Estimated by a model fitted to DFT

monoclinic ZrO2, Si at a site normally held by Zr and W at a site normally held by Zr on neighbouring sites by ML-HSE06 => charge-conserving binding energy for Si_Zr(-2) + W_Zr(-1) → Si_Zr–W_Zr(-3) -0.26 eV
SiC (F-43m), P atom at an interstitial site with charge 0, 3C by surrogate HSE06 => hopping barrier for long-range diffusion 1.59 eV
ZnS, Sn atom at an interstitial site, q = +4, zinc-blende by surrogate r2SCAN => hopping barrier for long-range diffusion 1.9 eV
beta-Si3N4 (P63/m), nearest-neighbor pair of carbon on the silicon site and carbon replacing a nitrogen atom by ML-estimated HSE06 => pair binding energy (C_N(+1) + C_Si(+1) → C_N–C_Si(+2)) 2.22 eV
SnO2 (P42/mnm), vacancy-assisted W on Sn sites (with V_Sn), q = -4, rutile by surrogate r2SCAN => migration barrier 3.5 eV
rock-salt MgO, nearest-neighbor pair of substitutional Zr on the Mg sublattice and Hf substituting for Mg by ML-predicted HSE06 => binding energy (Fermi level at mid-gap) -1.71 eV
bixbyite In2O3, vacancy of In next to a vacancy of In by estimated HSE06 (remark: shallow levels aren't counted) => -1/-3 level relative to the VBM 2.29 eV
ferroelectric orthorhombic HfO2, Mg replacing a Hf atom beside As at an O site by ML-estimated HSE06 => binding energy in the neutral charge state 4.08 eV
bulk 2H-MoS2, nearest-neighbour configuration of Ca on the Mo sublattice and W at a site normally held by Mo by ML-HSE06 => binding energy with the Fermi level at mid-gap -0.04 eV
wurtzite GaN, C on Ga's site next to Ca on Ga's site by estimated HSE06 => binding energy for all-neutral constituents 3.88 eV
zinc-blende ZnSe, Pt interstitial carrying total charge 0 by ML-r2SCAN => long-range migration barrier 0.67 eV
TaN, vacancy-assisted Mn on N sites (with V_N), WC-type by surrogate r2SCAN => migration energy 4.8 eV
C (Fd-3m), vacancy of C next to interstitial Cu by surrogate HSE06 => binding energy of the pair in charge state +1 4.31 eV
α-quartz SiO2 (P3221), complex of a germanium atom occupying a silicon site and phosphorus in place of one silicon atom by ML-predicted HSE06 => binding energy associated with Ge_Si(0) + P_Si(-1) → Ge_Si–P_Si(-1) 1.11 eV
diamond cubic Si (Fd-3m), extra, interstitial chromium atom paired with an extra, interstitial sodium atom by ML-HSE06 (remark: shallow levels aren't counted) => energy of the +2/+1 transition below the conduction band bottom 0.48 eV
zinc-blende GaAs (F-43m), nearest-neighbor pair of a Si_Ga substitution and a Ca_Ga substitution by ML-predicted HSE06 => binding energy for E_F pinned at the conduction band's bottom 0.38 eV